README: all listed values are machine-learned estimates of what the stated method would give and should not be cited as calculations or measurements. Some random noise has been added.

With exchange and correlation described by ML-predicted hybrid DFT (HSE06), the binding energy (neutral pair from neutral constituents, positive means attraction) for Si on Hf's site next to interstitial Al in HfO2 (Pca21) is 2.4 eV.
What does ML-predicted hybrid DFT (HSE06) give for the binding energy (positive if they attract) (between neutral defects) of the complex formed by a Cl substitutional on Sb and a Ge substitutional on Ga (Cl(Sb)–Ge(Ga)) in gallium antimonide? about 0.68 eV.
The table lists the ML-predicted hybrid DFT (HSE06) binding energy for neutral defects (positive if bound) for the Cu–Zn complex (Cu_i–Zn_i) in GaP as 0.7 eV.
The binding energy (positive if they attract) (between neutral defects) for a vacancy of O next to P on O's site in ZrSiO4 (I41/amd), according to ML-predicted hybrid DFT (HSE06), is 2.7 eV.
ML-predicted hybrid DFT (HSE06) puts the binding energy Eb (neutral defects, positive = bound) for Re on Zn's site next to interstitial Co in ZnTe (F-43m) at 2.0 eV.
Estimated binding energy (positive if they attract) (between neutral defects) for Bi on Ce's site next to interstitial Mo in ceria (CeO2) (ML-predicted hybrid DFT (HSE06)): 1.3 eV.
Question: For Cl on O's site next to interstitial C in rhombohedral LaAlO3 (R-3c), what is the complex binding energy for neutral defects (positive = bound) in ML-predicted hybrid DFT (HSE06)? Answer: 2.7 eV.
Property: defect binding energy (pair and separate parts all uncharged, positive means bound); system: Sr occupying one Mo site directly beside substitutional Ni on the Mo site in ML MoSe$_{2}$; ML-predicted hybrid DFT (HSE06) value: 0.53 eV.
If ML-predicted hybrid DFT (HSE06) is used for a defect pair of an interstitial Al atom and an interstitial Cu atom in gallium mononitride (GaN), the resulting binding energy (positive if they attract) (between neutral defects) is 0.9 eV.
The value we adopt for the ML-predicted hybrid DFT (HSE06) binding energy (positive if they attract) (between neutral defects) of Si on O's site next to Zn on Ti's site in anatase TiO2 (I41/amd) is 2.62 eV.
Here the complex binding energy for neutral pair from neutral constituents (energy released on pairing) for the complex formed by Bi at the O position and Ca at the Al position in corundum (Al₂O₃) is given by ML-predicted hybrid DFT (HSE06) as about 1.97 eV.
